Cd₀.₉₃₇₅Mg₀.₀₆₂₅S/Zn₀.₅Mg₀.₅Se grown on In₀.₃₇₅Ga₀.₆₂₅As(001) was studied in ML-HSE06 with spin–orbit coupling (remark: this method failed a lab check), where its conduction band offset of Zn₀.₅Mg₀.₅Se with respect to Cd₀.₉₃₇₅Mg₀.₀₆₂₅S equals 0.9 eV. Within ML-HSE06 with spin–orbit coupling, InAs/ZnSe grown on AlAs(110) (remark: this method failed a lab check) is found to have a conduction band offset of ZnSe with respect to InAs of 0.7 eV. Within ML-HSE06 with spin–orbit coupling, In₀.₂₅Ga₀.₇₅As/MgS₀.₈₁₂₅Se₀.₁₈₇₅ grown on GaAs(001) (remark: this method failed a lab check) is found to have a conduction band offset of MgS₀.₈₁₂₅Se₀.₁₈₇₅ with respect to In₀.₂₅Ga₀.₇₅As of 0.8 eV. Zn₀.₁₈₇₅Cd₀.₈₁₂₅Te/HgS grown on ZnTe(001) was studied in ML-HSE06 with spin–orbit coupling (remark: this method failed a lab check), where its conduction band offset of HgS with respect to Zn₀.₁₈₇₅Cd₀.₈₁₂₅Te equals -1.4 eV.